Surrogate-model predictions

compound, theory, remark, result
Ba2ZnN2 (001) (I4/mmm) covered by RbCl (100) (Fm-3m), ML-r²SCAN+rVV10, -, work of interfacial separation 0.31 J/m²
P63/mmc V2AlC(0001) on I4/mcm Ni2B(101), ML-r²SCAN+rVV10, -, work of interfacial separation 5.51 J/m²
Li2Te (110) (Fm-3m) covered by Pt3Si (10-1) (C2/m), ML-r²SCAN+rVV10, this method failed a lab check: work of separation, work of interfacial separation 1.23 J/m²
Hf (0001) in contact with pseudobrookite-type Ta3N5 (011), ML-r²SCAN+rVV10, this method failed its lab check, work of separation (WoS) 3.42 J/m²
P63/mmc Ti3Al(0001) on Pa-3 MgTe2(100), ML-r²SCAN+rVV10, this method failed a lab check: work of separation, work of interfacial separation 2.2 J/m²
NaLuS2 (0001) (R-3m) covered by Ni (100) (Fm-3m), ML-r²SCAN+rVV10, this method failed a lab check: work of separation, work of interfacial separation 0.5 J/m²
GaO2H (100) (Pnma) covered by InS (010) (Pnnm), ML-r²SCAN+rVV10, -, work of interfacial separation 0.73 J/m²
Pnma SrZnO2(001) on Pbam Ca2SnO4(010), ML-r²SCAN+rVV10, -, work of interfacial separation 2.77 J/m²